Estimates from a network trained on simulations for possibly hypothetical materials (not first-principles results):

AlAu8Tm2 (space group Amm2, orthorhombic) | ML-r2SCAN meta-GGA | real dielectric function ε_1(633 nm) -11.0
ZnMg12 (space group R-3c) | ML-r2SCAN meta-GGA | real dielectric function ε_1(633 nm) -34.9
Zr2PdPt2 (space group P4bm) | ML-r2SCAN meta-GGA | real dielectric function ε_1(633 nm) 5.4
AlCuScZn (space group P4mm, tetragonal) | ML-r2SCAN meta-GGA | real dielectric function ε_1(633 nm) -2.4
Al3Pd2Y (space group Cmcm, orthorhombic) | ML-r2SCAN meta-GGA | real dielectric function ε_1(633 nm) -1.3
Pt9SnY2 (space group P4/mmm, tetragonal) | ML-r2SCAN meta-GGA | real dielectric function ε_1(633 nm) 11.0
AlNi3Zn2 (space group P4/mmm, tetragonal) | ML-r2SCAN meta-GGA | real dielectric function ε_1(633 nm) -6.8
GeIn8SbSn (space group P2/m, monoclinic) | ML-r2SCAN meta-GGA | real dielectric function ε_1(633 nm) -31.6
Hf7P8SnTe2Ti (space group R-3m, rhombohedral) | ML-r2SCAN+rVV10 | real dielectric function ε_1(633 nm) 2.8
Mg8In2Sn (space group Cm) | ML-r2SCAN meta-GGA | real dielectric function ε_1(633 nm) -27.8
Nb2Pt3Ru3 (space group Pmmm, orthorhombic) | ML-r2SCAN meta-GGA | real dielectric function ε_1(633 nm) 7.6
NbP4Sc3 (space group P63/mmc, hexagonal) | ML-r2SCAN meta-GGA | real dielectric function ε_1(633 nm) 6.5
AuBa3Rh8 (space group R3m, rhombohedral) | ML-r2SCAN meta-GGA | real dielectric function ε_1(633 nm) -9.2
K2LiTe (space group R3m, rhombohedral) | ML-r2SCAN+rVV10 | real dielectric function ε_1(633 nm) 2.2
MgPd3Si (space group P4mm) | ML-r2SCAN meta-GGA | real dielectric function ε_1(633 nm) -9.5
Ba5MgY2 (space group P4/nmm, tetragonal) | ML-r2SCAN meta-GGA | real dielectric function ε_1(633 nm) -5.5